Estimates, from a fitted model

Columns: ML-estimated shear modulus [GPa]; ML-estimated Debye characteristic temperature [K]; ML-estimated atomic volume [Å^3]
NbNiZr: 46.6, 278, 17.10
Ru₀.₉₆V₀.₀₄: 178, 529, 13.61
VFe₃ (I4/mmm): 88, 473, 11.69
Na₅GaAu₂F₁₄: 17.4, 273, 13.39
CO₄: 6.2, 239, 13.61
Y₂AlNi₉: 67, 407, 13.74
Mn₂.₄₃Fe₀.₄₇Ca₀.₁₂Al₁.₉₈Ge₀.₉Si₂.₁O₁₂: 88, 670, 10.06
KCuPrLi₃Sb₃: 24.7, 248, 23.8
Zr₂Rh₂₁B₆: 97, 358, 12.70
SrLi₄: 4.28, 216, 29.1
Re₂Ag₂Ge₆Br₆O₁₁: 14.0, 188, 20.9
Cu₂Al₀.₀₈Ge₀.₉₂Se₃: 22.6, 244, 21.7
V₄SiTe₄: 28.4, 236, 21.7
EuB₁₀: 143, 813, 8.91
Ni₄RuC₃: 89, 467, 9.44
NRuO₄: 19.5, 289, 13.06
Cd₀.₉₂Ni₄Sb₇.₆Si₄.₄: 41.0, 284, 20.7
LiAlB₄: 123, 1040, 8.58
Zr₀.₅₄W₀.₄₆C: 191, 617, 11.46
BeSb: 53, 361, 19.03